Estimates from a network trained on simulations for known or invented materials:

## Pm-3m Ti3AlN(100) on R-3 MgPdF6(21-3-2)
ML-r2SCAN+rVV10 results
remark: this method failed a lab check
W<sub>sep</sub>: 5.80 J/m2

## monoclinic Bi<sub>2</sub>O<sub>3</sub> (010) on top of tetragonal CuGaSe<sub>2</sub> (101)
ML-r2SCAN+rVV10 results
remark: this method failed a lab check
W<sub>sep</sub>: 0.57 J/m2

## Pm-3n Mo3Ga(110) on Fm-3m RbBr(110)
ML-r2SCAN+rVV10 results
remark: this method failed a lab check
W<sub>sep</sub>: 0.78 J/m2

## hexagonal Re (0001) on top of orthorhombic Cu<sub>2</sub>GeTe<sub>3</sub> (010), lattice match 3
ML-r2SCAN+rVV10 results
remark: this method failed a lab check
W<sub>sep</sub>: 2.06 J/m2